Machine-learning estimates, not calculations

zinc-blende GaP in F-43m, I on P's site next to Li on Ga's site
functional: ML-HSE06
association energy (energy cost of separating the pair) for I_P^{••} + Li_Ga′′ -> (I_P–Li_Ga)^{×}: 2.06 eV

wurtzite BeO in P63mc, Zn on Be's site next to interstitial Cl
functional: ML-estimated HSE06
association energy (energy cost of separating the pair) for Zn_Be′′ + Cl_i′′′ -> (Zn_Be–Cl_i)′′′′′: 0.07 eV

polar orthorhombic hafnium(IV) oxide in Pca21, migration of the N_O–v_O pair, charge state +1
functional: ML-predicted r2SCAN
migration barrier: 1.27 eV

4H-SiC in P63mc, B on Si's site next to Pd on C's site
functional: surrogate HSE06
association energy (energy cost of separating the pair) for B_Si^{×} + Pd_C^{•••} -> (B_Si–Pd_C)^{•••}: 2.79 eV

alpha-quartz silicon(IV) oxide, (Mg_Si–N_i) defect complex
functional: estimated HSE06
association energy (energy cost of separating the pair) for Mg_Si^{×} + N_i^{•} -> (Mg_Si–N_i)^{•}: 3.31 eV

β-Ga2O3 in C2/m, B on Ga's site next to Zn on Ga's site
functional: estimated HSE06
association energy (energy cost of separating the pair) for B_Ga^{×} + Zn_Ga^{×} -> (B_Ga–Zn_Ga)^{×}: 0.44 eV

monoclinic InGaZnO4 (indium gallium zinc oxide) in P2/m, (v_In–v_In) defect complex, ordered alloy phase
functional: surrogate HSE06
association energy (energy cost of separating the pair) for v_In′′′ + v_In′′′ -> (v_In–v_In)′′′′′′: -2.23 eV

bixbyite diindium trioxide in Ia-3, (Cl_O–K_i) defect complex
functional: ML-predicted HSE06
association energy (energy cost of separating the pair) for Cl_O^{•} + K_i^{•} -> (Cl_O–K_i)^{••}: -0.32 eV

zincblende gallium monoarsenide, (Zn_Ga–Cu_i) defect complex
functional: ML-HSE06
association energy (energy cost of separating the pair) for Zn_Ga′ + Cu_i^{•} -> (Zn_Ga–Cu_i)^{×}: 0.51 eV

baddeleyite (zirconium(IV) oxide), (Cd_Zr–v_O) defect complex
functional: surrogate HSE06
association energy (energy cost of separating the pair) for Cd_Zr^{×} + v_O^{••} -> (Cd_Zr–v_O)^{••}: 1.01 eV

cubic BN (boron nitride) in F-43m, (Mg_B–v_B) defect complex
functional: estimated HSE06
association energy (energy cost of separating the pair) for Mg_B′ + v_B′′ -> (Mg_B–v_B)′′′: -0.16 eV

diamond-cubic elemental silicon in Fd-3m, migration of the Y_Si–v_Si pair, charge state -1
functional: surrogate HSE06
migration barrier: 2.62 eV

zircon-type ZrSiO4 in I41/amd, C diffusing interstitially, charge state +4
functional: surrogate r2SCAN
migration barrier: 1.62 eV

C in Fd-3m, Al on C's site next to interstitial Na
functional: estimated HSE06
remark: shallow levels aren't counted
trap level E_t − E_v (+1/0): 0.4 eV

β-Si3N4 in P63/m, S on N's site next to S on N's site
functional: ML-estimated HSE06
remark: shallow levels aren't counted
trap level E_t − E_v (0/-2): 4.86 eV

monoclinic HfZrO4 (hafnium zirconate) in Pc, (O_Zr–Zn_Hf) defect complex, ordered alloy phase
functional: ML-predicted HSE06
association energy (energy cost of separating the pair) for O_Zr′′′′ + Zn_Hf′′ -> (O_Zr–Zn_Hf)′′′′′′: -0.43 eV

zincblende zinc monosulfide in F-43m, Si diffusing interstitially, charge state +4
functional: ML-r2SCAN
migration barrier: 2.04 eV

theta-aluminum(III) oxide in C2/m, (N_O–Zn_Al) defect complex
functional: ML-estimated HSE06
association energy (energy cost of separating the pair) for neutral defects: 1.3 eV

wurtzite ZnO in P63mc, Fe on Zn's site next to N on O's site
functional: ML-estimated HSE06
association energy (energy cost of separating the pair) for neutral defects: 1.52 eV

zinc-blende AlAs in F-43m, interstitial H next to interstitial K
functional: estimated HSE06
remark: shallow levels aren't counted
trap depth E_c − E_t (+2/0): 1.5 eV

alpha-gallium mononitride, (Cd_Ga–N_i) defect complex
functional: ML-predicted HSE06
remark: shallow levels aren't counted
acceptor ionization energy (0/-1): 2.66 eV

Ge in Fd-3m, Mo migration by the vacancy mechanism, diamond-cubic, on Ge's site, paired with a vacancy of Ge, charge +2
functional: surrogate r2SCAN
migration barrier: 1.54 eV

wurtzite aluminium nitride, (Hf_Al–Cr_i) defect complex
functional: ML-estimated HSE06
association energy (energy cost of separating the pair) for Hf_Al^{•} + Cr_i^{••} -> (Hf_Al–Cr_i)^{•••}: -0.98 eV